Machine-learning estimates, not calculations

At the ML-estimated r2SCAN+rVV10 level, Pm-3m NdZn(111) on Pm-3n Cr3Si(100) shows a work of separation of 3.2 J/m².
According to ML-estimated r2SCAN+rVV10, monoclinic NdS2(100) grown on hexagonal WSe2(0001) has a work of separation of 0.4 J/m².
According to ML-estimated r2SCAN+rVV10, trigonal SiTe2(01-11) grown on tetragonal MnAl(001) has a work of separation of 2.5 J/m².
According to ML-estimated r2SCAN+rVV10, I-4 Zr3Te(110) on Pm-3m NdHg(100) has a work of separation of 3 J/m².
At the ML-estimated r2SCAN+rVV10 level, Fd-3m LaRu2(111) on Pm-3m TbMg(111) shows a work of separation of 3 J/m².
At the ML-estimated r2SCAN+rVV10 level, fcc Th(100) grown on L12 VIr3(100) shows a work of separation of 4.5 J/m².
At the ML-estimated r2SCAN+rVV10 level, Pm-3m ZrRh3(100) on Cmc21 Bi2GeO5(110) (remark: this method failed a lab check: work of separation) shows a work of separation of 2.5 J/m².
According to ML-estimated r2SCAN+rVV10, hexagonal Nb2GaC(0001) grown on hexagonal ZnO(0001)B (remark: this method failed a lab check: work of separation) has a work of separation of 3.9 J/m².